# Surrogate-model predictions for possibly hypothetical materials (not first-principles results)

Sr2ZrSe4 in I4/mmm, tetragonal; ML-r2SCAN+rVV10 and r2SCAN; Froehlich coupling parameter of the electron polaron: 1.62
HfMo2Se8 in Pmn21, orthorhombic; ML-r2SCAN; Froehlich coupling parameter of the electron polaron: 0.44